However they are worded, all statements below give machine-learned estimates of the named method's results, not calculations or measurements. Some random noise has been added.

Going by estimated r2SCAN, the segregation energy for C substituting for Si placed at the HfGe2-on-Si(110) interface (remark: an idealized interface) should be -0.78 eV.
For an interface between ScSi and Si(111) containing one Be atom in place of a host Si atom (remark: an idealized interface), we find the estimated r2SCAN bulk-to-interface segregation energy to be -1.6 eV.
The estimated r2SCAN value of the best-site segregation energy (interface minus semiconductor interior) for substitutional B at the interface of Si(001) with an overlayer of ZrCr2 (remark: an idealized interface) is about -0.8 eV.
In the case of a single S interstitial placed at the Al (fcc)-on-Ge(111) interface (remark: an idealized interface), the interface segregation energy (referenced to the dopant inside the semiconductor, negative if the best interface site attracts it) from estimated r2SCAN is -2.2 eV.
Question: For O at an interstitial site at the interface that Si(111) forms with Li (remark: an idealized interface), what is the segregation energy per dopant atom in estimated r2SCAN? Answer: -3.0 eV.
Density functional theory with estimated r2SCAN puts the best-site segregation energy (interface minus semiconductor interior) for one Fe atom in an interstitial position at the interface that Si(111) forms with Sr (remark: an idealized interface) at -1.81 eV.
The segregation energy (dopant energy at the best interface site minus that inside the semiconductor) obtained with estimated r2SCAN for In at a site normally held by Si at the Zr/Si(111) interface (remark: an idealized interface) is -0.99 eV.
The estimated r2SCAN number for the solute segregation energy (energy with the dopant at its preferred interface site less that with it in the semiconductor) of an extra Sc atom between lattice sites at the boundary between Si(001) and a film of amorphous Al2Ti2O7 (remark: an idealized interface; a learned potential made the glass) is about -2.70 eV.
